Estimated by a model fitted to DFT

Crystal  Theory  Remark  Result
tetragonal CuAl2(211)/cubic ZnTe(110) stack  ML-predicted r²SCAN+rVV10  this method failed a lab check: work of separation  work per unit area to separate the interface into two free surfaces 0.7 J m⁻²
hexagonal Nb3Te4(10-10)/defect chalcopyrite ZnAl2Se4(100) stack  ML-predicted r²SCAN+rVV10  this method failed a lab check: work of separation  work per unit area to separate the interface into two free surfaces 0.7 J m⁻²
I41/amd Mo2N(001) on Fm-3m SrF2(110)  ML-predicted r²SCAN+rVV10  this method failed a lab check: work of separation  work per unit area to separate the interface into two free surfaces 0.8 J m⁻²
tetragonal Nb4O5(100)/Cu3Au-type NbIr3(110) stack  ML-predicted r²SCAN+rVV10  -  work per unit area to separate the interface into two free surfaces 4.7 J m⁻²
MoB2(01−12) covered by Y(0001)  ML-predicted r²SCAN+rVV10  this method has passed no lab check, and failed one on pairs that react  reversible work per unit area to separate the interface into two free surfaces 3.6 J m⁻²
orthorhombic CuSe2(001)/orthorhombic AlGaN2(110) [wurtzite (10-10)] stack  ML-predicted r²SCAN+rVV10  this method failed a lab check: work of separation  work per unit area to separate the interface into two free surfaces 1.3 J m⁻²
MoB(112) covered by W(110)  ML-predicted r²SCAN+rVV10  this method has passed no lab check, and failed one on pairs that react  reversible work per unit area to separate the interface into two free surfaces 5.2 J m⁻²
tetragonal Pd4S(001)/tetragonal Zr3Te(100) stack  ML-predicted r²SCAN+rVV10  -  work per unit area to separate the interface into two free surfaces 4.1 J m⁻²
D0a Cu3Al(100)/monoclinic MgV2O6(10-1) stack  ML-predicted r²SCAN+rVV10  this method failed a lab check: work of separation  work per unit area to separate the interface into two free surfaces 1.1 J m⁻²
α-B6O(01-12)/tetragonal BaO2(001) stack  ML-predicted r²SCAN+rVV10  -  work per unit area to separate the interface into two free surfaces 3.2 J m⁻²
cubic ZrRu(110)/hexagonal Na3As(10-10) stack  ML-predicted r²SCAN+rVV10  this method failed a lab check: work of separation  work per unit area to separate the interface into two free surfaces 1.2 J m⁻²
cubic RuAl(111)/cubic Nb3Sn(111) stack  ML-predicted r²SCAN+rVV10  -  work per unit area to separate the interface into two free surfaces 5.9 J m⁻²
body-centered cubic W(110)/monoclinic TaON(111) stack  ML-predicted r²SCAN+rVV10  this method failed a lab check: work of separation  work per unit area to separate the interface into two free surfaces 2.9 J m⁻²
Pbcn FeAl3Si2(110) on P6/mmm ScB2(10-11)  ML-predicted r²SCAN+rVV10  -  work per unit area to separate the interface into two free surfaces 3.1 J m⁻²
orthorhombic HfSi(001)/cubic LaPb3(110) stack  ML-predicted r²SCAN+rVV10  -  work per unit area to separate the interface into two free surfaces 1.8 J m⁻²
face-centered cubic Pd(100)/trigonal Sm2O2S(0001) stack  ML-predicted r²SCAN+rVV10  this method failed a lab check: work of separation  work per unit area to separate the interface into two free surfaces 1.6 J m⁻²